1. triclinic copper chloride (CuCl2) (P-1): ML-r2SCAN+rVV10 hole mass 5.0 m_e
2. Cd(O2)Cl2 (C2/m): ML-r2SCAN+rVV10, averaged at 300 K mean hole mass 7.5 mₑ
3. trigonal Pb2NbSc3Sr3O14 (P321): ML-r2SCAN+U hole mass 5.4 m_e
4. CdPbI4 (P2/m), carriers: holes: ML-HSE06 with spin-orbit coupling where it matters, averaged at 300 K mean hole mass in HSE06 0.89 mₑ
5. monoclinic ordered Sr1.5Ca1.5P2O8 (P21/c): ML-r2SCAN meta-GGA hole mass 18.1 m_e
6. orthorhombic N2H8ZnF4 (Pnma): ML-r2SCAN+rVV10 hole mass 2.39 m_e
7. triclinic K2S2O7 (P-1): ML-r2SCAN meta-GGA hole mass 22.5 m_e
8. Rb2NiCrS4 (Fddd): ML-r2SCAN+rVV10 hole mass 2.54 m_e
9. triclinic Nb2In5Te12MoAu (P-1): ML-r2SCAN+rVV10 hole mass 1.74 m_e
10. trigonal cesium thallium gold sulfide (Cs3TlAu6S5) (P31m): ML-r2SCAN+rVV10 hole mass 2.90 m_e
11. DyPdSb (F-43m): ML-HSE06 with spin-orbit coupling where it matters, averaged at 300 K, over all directions mean hole mass in HSE06 0.222 mₑ
12. Li2CdGeTe3S (Cm): ML-HSE06 with spin-orbit coupling where it matters, averaged at 300 K, over all directions mean hole mass in HSE06 0.51 mₑ
13. orthorhombic Zr5H10N3O4P (Pna21): ML-r2SCAN+rVV10 hole mass 2.29 m_e
14. Zn2MnWO6 (P21/c): ML-r2SCAN+U hole mass 5.9 m_e
15. triclinic Ge7H6N4O4 (P-1): ML-r2SCAN+rVV10 hole mass 2.75 m_e
16. monoclinic MgLi4TeO6 (C2): ML-r2SCAN+rVV10 hole mass 2.98 m_e
17. trigonal CuIn3TmRb3Se8 (P3m1): ML-r2SCAN+rVV10, without spin-orbit coupling, averaged at 300 K, over all directions mean hole mass 1.45 mₑ
18. orthorhombic thorium hafnium tin oxide (ThHfSnO6) (Pna21): ML-r2SCAN meta-GGA hole mass 4.2 m_e
19. triclinic BaMo5As2RhO20 (P-1): ML-r2SCAN+U hole mass 7.4 m_e
20. Rb3LiCo2Br8 (P-3m1): ML-r2SCAN+U+rVV10 hole mass 6.5 m_e
21. monoclinic C12H9F2CsN3S (Cc): ML-r2SCAN+rVV10 hole mass 13.7 m_e
22. Rb3Ca2H4F3 (Immm): ML-r2SCAN meta-GGA hole mass 3.3 m_e
23. Ba2YMoO6 (P21/c): ML-r2SCAN+U hole mass 4.4 m_e
24. tetragonal barium aluminum oxide (Ba3Al2O6) (I4/mmm): ML-r2SCAN+rVV10, averaged at 300 K mean hole mass 1.34 mₑ